Estimates for ideal, clean interfaces

crystal & method & remark & work of separation [J/m²] \\
\hline
Fd$\bar{3}$m HfMo$_2$ (111)/P$\bar{3}$1c Ti$_3$O (0001) & ML-r2SCAN+rVV10 & - & 5.83 \\
Pm$\bar{3}$m TiRu (111)/Pm$\bar{3}$m Pd$_3$Sn (111) & ML-r2SCAN+rVV10 & - & 3.56 \\
P4/mmm PdHg(101) on I41/amd HfSiO4(110) & ML-r2SCAN+rVV10 & this method failed a lab check: work of separation & 0.51 \\
F-43m CdSe(110) on Fm-3m ZrO2(110) & ML-r2SCAN+rVV10 & - & 0.75 \\
R$\bar{3}$c LaCuO$_3$ (11$\bar{2}$0)/Fddd Sc$_2$S$_3$ (001) & ML-r2SCAN+rVV10 & this method failed a lab check: work of separation & 1.63 \\
P$\bar{3}$m1 AgScSe$_2$ (10$\bar{1}$0)/Pnma SrSnO$_3$ (010) & ML-r2SCAN+rVV10 & - & 1.35 \\
Immm V3B4(110) on Pnma NiSi(001) & ML-r2SCAN+rVV10 & - & 3.33 \\
SrO (001) with a Nb (110) overlayer & ML-r2SCAN+rVV10 & this method failed a lab check: a work of adhesion's change between two substrates & 1.29 \\
Pm$\bar{3}$m TbHg (100)/Pm$\bar{3}$n V$_3$Si (100) & ML-r2SCAN+rVV10 & - & 3.16 \\
P4/nmm HfSiS (001)/Pm$\bar{3}$m Sr$_3$SnO (100) & ML-r2SCAN+rVV10 & - & 1.35 \\
Cmcm Zr3AlN(010) on P-3m1 Mg3Sb2(10-11) & ML-r2SCAN+rVV10 & this method failed a lab check: work of separation & 2.18 \\
P4$_2$/mnm RuO$_2$ (100)/Fm$\bar{3}$m NbC (100) & ML-r2SCAN+rVV10 & - & 1.64 \\